Q: What does ML-HSE06 with spin–orbit coupling give for the interface of Hg$_{0.5}$Mg$_{0.5}$Se with In$_{0.75}$Al$_{0.25}$As, coherently strained to (001)-oriented Zn$_{0.375}$Cd$_{0.625}$Se (remark: this method failed a lab check)?
A: The band offset CBM(second layer) − CBM(first layer) is 0.2 eV.

Task: estimate the ML-TASK result for Rb$_2$Al$_5$Ga$_3$B$_6$O$_{22}$ (Amm2).
Answer: predicted VBM–CBM gap 6.6 eV

Task: estimate the ML-r2SCAN with HSE06's shift result for amorphous Ga$_{0.48}$B$_{0.25}$P$_{0.22}$Ge$_{0.05}$O$_x$ (remark: a learned potential made the glass; this method failed a lab check).
Answer: predicted optical band gap (Tauc) 5.1 eV

Q: What does ML-DFT (r2SCAN) give for the interface between crystalline IrC and amorphous ZrO$_2$ (remark: a learned potential made the glass)?
A: The unrelaxed work of separation is 2.0 J/m^2.